Estimated by a model fitted to DFT

crystal, method, remark, work of separation W_sep [J m-2]
tetragonal Mo5Ge3(100) on top of trirutile MgTa2O6(101), estimated r²SCAN+rVV10, this method failed a lab check: work of separation, 1.9
tetragonal Sn(110) on top of hexagonal WN(10-10), estimated r²SCAN+rVV10, -, 0.9
tetragonal MoO2(001) on top of cubic BeSe(100), estimated r²SCAN+rVV10, this method failed a lab check: work of separation, 2.4
hexagonal Sr(0001) on top of C15 HfMo2(110), estimated r²SCAN+rVV10, -, 2
I4/mmm WSi2(001) on C2/m NbAs2(001), estimated r²SCAN+rVV10, -, 3.6
tetragonal Tb2O2Te(101) on top of tetragonal ScPO4(100), estimated r²SCAN+rVV10, -, 0.9
hexagonal LiPd(0001) on top of orthorhombic Y3GaO6(110), estimated r²SCAN+rVV10, this method failed a lab check: work of separation, 1.3
Cu(001) on NbO(110) (niobium monoxide structure), estimated r²SCAN+rVV10, "this method has passed no lab check, and failed one on pairs that react", 2.6
La(001) on NbC(001) (rock salt structure), estimated r²SCAN+rVV10, "this method has passed no lab check, and failed one on pairs that react", 2.2
rhombohedral Ti5Al2C3(0001) on top of cubic TaC(100), estimated r²SCAN+rVV10, -, 3.8
trigonal ZrTe2(0001) on top of CsCl-type PrHg(110), estimated r²SCAN+rVV10, -, 1.2
cubic Fe3O4(110) on top of orthorhombic LaRh(010), estimated r²SCAN+rVV10, -, 2.1
Fd-3m LaRu2(100) on P63/mmc Zr(0001), estimated r²SCAN+rVV10, -, 4.1
Cc Cu2SiS3(010) on I-42m Cu2ZnGeS4(103), estimated r²SCAN+rVV10, -, 0.8
rhombohedral AlF3(11-20) on top of tetragonal LaOBr(001), estimated r²SCAN+rVV10, -, 0.5
tetragonal Fe2B(001) on top of rock-salt TbN(100), estimated r²SCAN+rVV10, this method failed a lab check: work of separation, 3.7
tetragonal Mo5Si3(100) on top of β-WP2(010), estimated r²SCAN+rVV10, -, 3.5
tetragonal TaAs(103) on top of oP10-CrB4(100), estimated r²SCAN+rVV10, -, 3.3
orthorhombic AuSn4(001) on top of trigonal TiTe2(0001), estimated r²SCAN+rVV10, -, 0.5
tetragonal TaO2(100) on top of rhombohedral ZnGeO3(0001), estimated r²SCAN+rVV10, this method failed a lab check: work of separation, 0.6
tetragonal CrO2(110) on top of orthorhombic FeAl3Si2(001), estimated r²SCAN+rVV10, -, 3.4
P63/mmc Re(0001) on Fm-3m TaC(100), estimated r²SCAN+rVV10, -, 3.6
tetragonal Nb3B2(111) on top of cubic Ge(111), estimated r²SCAN+rVV10, this method failed a lab check: work of separation, 3
orthorhombic RuB2(110) on top of hexagonal Ru(10-10), estimated r²SCAN+rVV10, -, 4.5